Machine-learning estimates, not calculations

| compound | space group | system | theory | remark | transition level above valence band (0/-1) [eV] |
|---|---|---|---|---|---|
| HfO2 | Pca21 | Y on the Hf sublattice with interstitial Co as its nearest neighbour | ML-predicted HSE06 | shallow levels aren't counted | 4.53 |